Surrogate-model predictions

the Sb2Te(0001)/TiAl(001) interface was studied in ML-predicted r2SCAN+rVV10, where its work of separation W_sep equals 2.8 J m-2.